Estimates, from a fitted model

Columns: ML-estimated C11 [gigapascals]; ML-estimated CTE [10⁻⁶ K⁻¹]; ML-estimated melting point [kelvins]; ML-estimated enthalpy of formation [eV/atom]
LaSi6: 140 7.9 1267 -0.20
Ni0.99Re0.01: 260 13 1702 0.00
TiB1.773O0.197: 576 7.5 2988 -1.2
Mn0.98Li0.01Ba0.01Zr0.2C0.8O3: 210 12 1380 -2.1
Al0.62Pt3.38: 330 10 1725 -0.41
LaPt4Sb12 (#204): 160 11 1239 -0.52
Co0.8Fe0.2: 230 10 1688 -0.04
CsMgF3: 80 26 1124 -3.6